## In₂AuS₃ [#2], (010) surface
ML-r²SCAN+rVV10 results
surface energy: 0.45 J/m²

## AsCrS [#198], (210) surface, from the bulk band edges
ML-DFT-r2SCAN results
ionization potential: 5.51 eV

## NaCaNdF₆ [#143], (101̄1) surface
ML-DFT-r2SCAN results
surface energy: 0.73 J/m²

## a-S-Sc-As (32 at.% Sc and 23 at.% As, balance S)
ML-r²SCAN with HSE06's shift results
remark: a learned potential made the glass; this method failed a lab check
predicted Tauc gap: 2.12 eV